ML estimates for known or invented materials (not simulated directly).

We ran ML-r2SCAN on a (001)-oriented K3TaO4 surface (P2/c) (from the bulk band edges) and found that its E_vac − E_VBM is 3.91 eV.
We ran ML-PBEsol on PrMg6Si2 (P4/mmm) and found that its formation enthalpy is -0.24 eV/atom.
When InSbSe3 (C2/m) is calculated with ML-r2SCAN+rVV10, the hole eff. mass is 0.70 mₑ.
We ran ML-r2SCAN+rVV10 on amorphous Sb34Si12Se43Ta11 (remark: a learned potential made the glass) and found that its Young modulus is 25.3 GPa.
We ran ML-r2SCAN+U on CuWO3 (Cmmm) and found that its predicted energy band gap is 0.00 eV.
We ran ML-r2SCAN+rVV10 on Ni2O3 (R3c) and found that its bulk modulus K is 206 GPa.
When Pt3Ca in contact with a-Al2O3 is calculated with ML-r2SCAN (remark: a learned potential made the glass; this method failed a lab check), the metal gate effective work function is 3.94 eV.
When H incorporated on the O sublattice (H_O) in CO2 (Pa-3) is calculated with an ML model of the study of a defect (r2SCAN+rVV10, against HSE06's band edges) (remark: further charges may be stable), the ΔE_f of the defect at midgap under optimal growth conditions for its formation is 2.73 eV.
When a (001)-oriented Fe2Ni5Zn surface (I4/mmm) is calculated with ML-r2SCAN, the work function φ is 4.36 eV.
When La2W2S7 (I4_1/a) is calculated with ML-r2SCAN+U, the average linear thermal expansivity at room temperature is 9.4 10⁻⁶/K.
When Er2PS (I-4m2) is calculated with ML-r2SCAN+rVV10, the bulk modulus K is 103 GPa.
We ran ML-r2SCAN on a dilute Ta solute in Pt (Fm-3m) and found that its solution energy relative to the elemental solute is -3.84 eV.